Calculated results with some random noise added

- diamond cubic silicon, Ge–Bi defect pair (Ge_Si–Bi_Si): approximate HSE06 association energy for neutral pair from neutral constituents (positive = bound) 0.26 eV
- wurtzite GaN (P63mc), As on N's site next to Sn on Ga's site: approximate HSE06 association energy for Fermi energy at the conduction band edge (positive = bound) -0.48 eV
- ordered Hf0.5Zr0.5O2 (Pc), Sc–La defect pair (Sc_Hf–La_Hf), compositionally ordered alloy: approximate HSE06 association energy for La_Hf^- + Sc_Hf^- → (La_Hf–Sc_Hf)^2- (positive = bound) -0.03 eV
- 4H-silicon carbide, vacancy–As defect pair (V_Si–As_Si): approximate HSE06 (remark: As_Si–v_Si can rearrange into a lower defect; v_Si can rearrange into a lower defect) association energy for As_Si^+ + V_Si^2- → (As_Si–V_Si)^- (positive = bound) 1.17 eV
- wurtzite aluminum nitride, Zn–Be defect pair (Zn_Al–Be_Al): approximate HSE06 association energy for Be_Al^0 + Zn_Al^0 → (Be_Al–Zn_Al)^0 (positive = bound) -0.58 eV
- beta-Ga2O3 (C2/m), C on O's site next to Ca on Ga's site: approximate HSE06 association energy for C_O^+ + Ca_Ga^- → (C_O–Ca_Ga)^0 (positive = bound) 1.14 eV
- HfO2 (Pca21), Ta on Hf's site next to Y on Hf's site: approximate HSE06 (remark: some electrons of Ta_Hf–Y_Hf(-5) may be the host's own; Ta_Hf–Y_Hf(-5) may not be converged; some electrons of Ta_Hf(-4) may be the host's own) association energy for Ta_Hf^4- + Y_Hf^- → (Ta_Hf–Y_Hf)^5- (positive = bound) -0.88 eV
- monoclinic ZrO2 (P21/c), Ca on Zr's site next to Ta on Zr's site: approximate HSE06 association energy for Ca_Zr^2- + Ta_Zr^0 → (Ca_Zr–Ta_Zr)^2- (positive = bound) 0.15 eV
- α-quartz silica (P3_221), Li–S defect pair (Li_i–S_O): approximate HSE06 (remark: the host may rearrange around S_O–Li_i(0)) association energy for neutral pair from neutral constituents (positive = bound) -0.13 eV
- α-alumina, Hf–F defect pair (Hf_Al–F_O): approximate HSE06 association energy for F_O^+ + Hf_Al^+ → (F_O–Hf_Al)^2+ (positive = bound) -0.83 eV
- wurtzite ZnO (P63mc), S on O's site next to a vacancy of O: approximate HSE06 association energy for neutral pair from neutral constituents (positive = bound) -0.06 eV
- argutite (germanium dioxide), vacancy–Sb defect pair (V_Ge–Sb_Ge): approximate HSE06 (remark: v_Ge(-4) may not be converged; v_Ge can rearrange into a lower defect) association energy for Sb_Ge^+ + V_Ge^4- → (Sb_Ge–V_Ge)^3- (positive = bound) 1.77 eV